Surrogate-model predictions

formula, functional, remark, work of separation [J m-2]
Au (001)/LiGaO₂ (010) interface, surrogate r2SCAN+rVV10, this method failed a lab check: a work of adhesion's change between two substrates, 0.96
GaP (100) deposited on Cs₂TeBr₆ (111), surrogate r2SCAN+rVV10, -, 0.24
Zr (0001)/Sn-terminated Zr₂SnC (0001) interface, surrogate r2SCAN+rVV10, "this method has passed no lab check, and failed one on pairs that react", 3.5
Fm-3m YB12(111) on Fm-3m Li2Te(111), surrogate r2SCAN+rVV10, this method failed a lab check: work of separation, 0.8